Machine-learning estimates, not calculations

{"compound": "hexagonal Nb₂AlC(0001)/tetragonal HgCdTe₂(100) [zincblende (110)] interface", "method": "ML-estimated r²SCAN+rVV10", "remark": "this method failed a lab check: work of separation", "ideal work of separation (W_sep) [J/m^2]": 2.54}
{"compound": "orthorhombic PdGe(111)/hexagonal BeO(10-10) interface", "method": "ML-estimated r²SCAN+rVV10", "remark": "this method failed a lab check: work of separation", "ideal work of separation (W_sep) [J/m^2]": 0.84}